ML-r2SCAN gives a film of Sc<sub>3</sub>Mo on a-ZrO<sub>2</sub> (remark: a learned potential made the glass) a unrelaxed work of separation of 4.60 J/m².
ML-r2SCAN gives a film of Ba<sub>3</sub>Ca on a-HfO<sub>2</sub>, with 7 interfacial O atoms per nm² (remark: a learned potential made the glass) a unrelaxed work of separation of 2.98 J/m².
ML-r2SCAN gives crystalline Ru3MoN4 on amorphous HfO2 (remark: a learned potential made the glass) a unrelaxed work of separation of 1.98 J/m².
ML-r2SCAN predicts that a film of crystalline TlTiC<sub>2</sub> on a-ZrO<sub>2</sub> (remark: a learned potential made the glass) has a unrelaxed work of separation of 1.80 J/m².
ML-r2SCAN predicts that a film of IrRu on a-ZrO<sub>2</sub> (remark: a learned potential made the glass) has a unrelaxed work of separation of 2.18 J/m².
ML-r2SCAN gives crystalline HfIrN2 on amorphous HfO2 with 2 O/nm² between them (remark: a learned potential made the glass) a unrelaxed work of separation of 3.70 J/m².
ML-r2SCAN predicts that a film of crystalline W<sub>3</sub>BaN<sub>4</sub> on a-HfO<sub>2</sub> (remark: a learned potential made the glass) has a unrelaxed work of separation of 1.86 J/m².
ML-r2SCAN predicts that a film of crystalline NbTaN<sub>2</sub> on a-HfSiO<sub>4</sub> (remark: a learned potential made the glass) has a unrelaxed work of separation of 0.75 J/m².
ML-r2SCAN gives largely disordered Sc3Au on amorphous HfO2 (remark: a learned potential made the glass) a unrelaxed work of separation of 4.28 J/m².
ML-r2SCAN gives a film of largely disordered NiTa on a-HfO<sub>2</sub>, with 2 interfacial O atoms per nm² (remark: a learned potential made the glass) a unrelaxed work of separation of 3.51 J/m².
ML-r2SCAN predicts that a film of Ba<sub>3</sub>Ni on a-Al<sub>2</sub>O<sub>3</sub> (remark: a learned potential made the glass) has a unrelaxed work of separation of 2.21 J/m².
ML-r2SCAN predicts that a film of crystalline Nb<sub>3</sub>Pb on a-ZrO<sub>2</sub>, with 7 interfacial O atoms per nm² (remark: a learned potential made the glass) has a unrelaxed work of separation of 2.67 J/m².
ML-r2SCAN predicts that IrSn on amorphous ZrO2 (remark: a learned potential made the glass) has a unrelaxed work of separation of 0.60 J/m².
ML-r2SCAN predicts that a film of crystalline TaZr on a-HfO<sub>2</sub> (remark: a learned potential made the glass) has a unrelaxed work of separation of 3.59 J/m².
ML-r2SCAN gives a film of Ta<sub>3</sub>W on a-HfSiO<sub>4</sub> (remark: a learned potential made the glass) a unrelaxed work of separation of 2.27 J/m².
ML-r2SCAN gives a film of TiV on a-Al<sub>2</sub>O<sub>3</sub> (remark: a learned potential made the glass) a unrelaxed work of separation of 3.77 J/m².
ML-r2SCAN predicts that a film of crystalline WZrN<sub>2</sub> on a-HfO<sub>2</sub> (remark: a learned potential made the glass) has a unrelaxed work of separation of 1.49 J/m².
ML-r2SCAN predicts that a film of AlBe on a-Al<sub>2</sub>O<sub>3</sub> (remark: a learned potential made the glass) has a unrelaxed work of separation of 1.98 J/m².
ML-r2SCAN predicts that a film of TcTi on a-HfSiO<sub>4</sub> (remark: a learned potential made the glass) has a unrelaxed work of separation of 2.35 J/m².
ML-r2SCAN predicts that a film of WAu on a-SiO<sub>2</sub> (remark: a learned potential made the glass) has a unrelaxed work of separation of 0.20 J/m².
ML-r2SCAN predicts that crystalline MoNi on amorphous Al2O3 (remark: a learned potential made the glass) has a unrelaxed work of separation of 2.27 J/m².
ML-r2SCAN predicts that a film of CoLa on a-HfO<sub>2</sub> (remark: a learned potential made the glass) has a unrelaxed work of separation of 2.62 J/m².
ML-r2SCAN predicts that a film of Ta<sub>3</sub>V on a-ZrO<sub>2</sub>, with 7 interfacial O atoms per nm² (remark: a learned potential made the glass) has a unrelaxed work of separation of 2.92 J/m².
ML-r2SCAN predicts that crystalline YZrC2 on amorphous ZrO2 with 7 O/nm² between them (remark: a learned potential made the glass) has a unrelaxed work of separation of 2.98 J/m².
ML-r2SCAN predicts that CuNi on amorphous HfSiO4 (remark: a learned potential made the glass) has a unrelaxed work of separation of 0.85 J/m².
ML-r2SCAN predicts that a film of crystalline CuNb on a-HfO<sub>2</sub> (remark: a learned potential made the glass) has a unrelaxed work of separation of 2.88 J/m².
ML-r2SCAN predicts that a film of La<sub>3</sub>Nb on a-ZrO<sub>2</sub> (remark: a learned potential made the glass) has a unrelaxed work of separation of 3.74 J/m².
ML-r2SCAN gives a film of Ga<sub>3</sub>Ag on a-Al<sub>2</sub>O<sub>3</sub> (remark: a learned potential made the glass) a unrelaxed work of separation of 0.62 J/m².
ML-r2SCAN gives In3V on amorphous HfO2 (remark: a learned potential made the glass) a unrelaxed work of separation of 0.68 J/m².
ML-r2SCAN predicts that a film of crystalline NbZrN<sub>2</sub> on a-HfO<sub>2</sub>, with 7 interfacial O atoms per nm² (remark: a learned potential made the glass) has a unrelaxed work of separation of 4.44 J/m².
ML-r2SCAN predicts that AlSr on amorphous HfSiO4 with 2 O/nm² between them (remark: a learned potential made the glass) has a unrelaxed work of separation of 2.09 J/m².
ML-r2SCAN gives a film of Ca<sub>3</sub>Co on a-HfO<sub>2</sub>, with 7 interfacial O atoms per nm² (remark: a learned potential made the glass) a unrelaxed work of separation of 2.97 J/m².